Neural-network predictions for real and hypothetical materials.

AgTaO3 (Pnma)
functional: ML-HSE06 hybrid DFT
electronic permittivity: 5.37

HgCu2GeS4 (#31)
functional: ML-r2SCAN meta-GGA
electronic permittivity by r2SCAN: 9.7

Lu10Si2O19 (Cmc21)
functional: ML-HSE06 hybrid DFT
electronic permittivity: 3.46

LiP4F13 (I-4)
functional: ML-r2SCAN meta-GGA
electronic permittivity: 2.04

Cd3KRbO4 (#8)
functional: ML-r²SCANh
electronic permittivity: 3.82

Cd4Sb7AsS14O2 (#12)
functional: ML-r2SCAN meta-GGA
electronic permittivity by r2SCAN: 9.0

CsLu2CuS4 (Cmcm)
functional: ML-HSE06 hybrid DFT
electronic permittivity: 5.47

WAl2Sr2O8 (#14)
functional: ML-r²SCANh
electronic permittivity: 2.92